ML-r²SCAN+rVV10 gives amorphous Al57Si39Y4 oxynitride with 30% N (remark: a learned potential made the glass) a mass density of 3.07 g/cm3.
ML-r²SCAN gives amorphous Co62Hf38 (remark: a learned potential made the glass) a mass density of 12.00 g/cm3.
ML-r²SCAN+rVV10 predicts that glassy Hf$_{0.98}$Ti$_{0.02}$O$_{2}$ (remark: a learned potential made the glass) has a mass density of 9.44 g/cm3.
ML-r²SCAN predicts that glassy Mo$_{73}$Fe$_{21}$N$_{6}$ (remark: a learned potential made the glass) has a mass density of 9.47 g/cm3.